Surrogate-model predictions

## ZrO2 in P42/nmc, Ge migration by the interstitial mechanism, tetragonal, charge -2
surrogate DFT-HSE06 results
migration barrier: 1.12 eV

## 3C-silicon carbide, I_i diffusion, singly positive
ML-DFT-r2SCAN results
migration barrier: 1.68 eV

## TiO2 in P42/mnm, Cu migration by the interstitial mechanism, rutile, charge +3
ML-estimated DFT-r2SCAN results
migration barrier: 0.41 eV

## BeO in P63mc, In migration by the vacancy mechanism, wurtzite, on Be's site, paired with a vacancy of Be, charge -3
surrogate DFT-r2SCAN results
migration barrier: 2.25 eV

## rhombohedral lanthanum aluminum oxide, Si_i diffusion, doubly positive
ML-estimated DFT-r2SCAN results
migration barrier: 1.75 eV

## garnet Y3Al5O12, As_i diffusion, triply positive
ML-estimated DFT-r2SCAN results
migration barrier: 1.22 eV

## zircon-type ZrSiO4, vacancy-mediated As diffusion on the O sublattice, singly positive
estimated DFT-r2SCAN results
migration barrier: 2.84 eV

## zinc blende ZnSe, As_i diffusion, triply positive
ML-estimated DFT-HSE06 results
migration barrier: 1.09 eV

## zinc blende gallium(III) arsenide, Ge_i diffusion, singly positive
ML-estimated DFT-r2SCAN results
migration barrier: 0.95 eV

## wurtzite aluminum nitride, As_i diffusion, singly positive
estimated DFT-r2SCAN results
migration barrier: 1.21 eV

## α-quartz germanium oxide, Sb_i diffusion, singly positive
estimated DFT-HSE06 results
migration barrier: 0.85 eV

## α-quartz silicon dioxide, interstitial vanadium diffusion, singly positive
surrogate DFT-HSE06 results
migration barrier: 0.39 eV

## ZnTe in F-43m, Sn migration by the interstitial mechanism, zinc-blende, charge +2
surrogate DFT-r2SCAN results
migration barrier: 1.03 eV

## orthorhombic disilicon dinitride oxide, Sn_i diffusion, doubly positive
surrogate DFT-r2SCAN results
migration barrier: 0.91 eV

## zinc blende aluminum arsenide, Lu_i diffusion, triply positive
surrogate DFT-r2SCAN results
migration barrier: 1.75 eV

## wurtzite zinc(II) oxide, F_i diffusion, singly positive
ML-estimated DFT-r2SCAN results
migration barrier: 1.39 eV

## bulk 2H-tungsten disulphide, Be_i diffusion, doubly positive
estimated DFT-r2SCAN results
migration barrier: 0.62 eV

## β-gallia, vacancy-mediated Te diffusion on the O sublattice, net charge 0
surrogate DFT-HSE06 results
migration barrier: 3.96 eV

## Al2O3 in R-3c, Re migration by the vacancy mechanism, corundum, on Al's site, paired with a vacancy of Al, charge +1
surrogate DFT-HSE06 results
migration barrier: 3.16 eV

## InGaAs2 in P-4m2, Sr migration by the interstitial mechanism, ordered zinc-blende, charge +2
estimated DFT-HSE06 results
migration barrier: 1.29 eV

## WC-type tantalum mononitride, vacancy-mediated Zr diffusion on the N sublattice
ML-DFT-r2SCAN results
migration barrier: 4.82 eV

## monoclinic hafnium dioxide, vacancy-mediated In diffusion on the Hf sublattice, net charge -5
ML-predicted DFT-r2SCAN results
migration barrier: 2.32 eV

## Sc2O3 in Ia-3, Cd migration by the interstitial mechanism, bixbyite, charge +2
estimated DFT-HSE06 results
migration barrier: 1.26 eV

## CdTe in F-43m, Ca migration by the vacancy mechanism, zinc-blende, on Cd's site, paired with a vacancy of Cd, charge -2
ML-estimated DFT-r2SCAN results
migration barrier: 1.3 eV

## diamond-cubic germanium, vacancy-mediated Te diffusion on the Ge sublattice, singly positive
surrogate DFT-r2SCAN results
migration barrier: 1.36 eV

## rock salt titanium monocarbide, vacancy-mediated Ca diffusion on the Ti sublattice
ML-predicted DFT-r2SCAN results
migration barrier: 4.12 eV

## β-silicon nitride, Zn_i diffusion, net charge 0
ML-predicted DFT-HSE06 results
migration barrier: 0.11 eV

## rock salt magnesia, B_i diffusion, singly positive
ML-estimated DFT-r2SCAN results
migration barrier: 1.92 eV

## zircon-type hafnium orthosilicate, Co_i diffusion, triply positive
ML-predicted DFT-r2SCAN results
migration barrier: 1.08 eV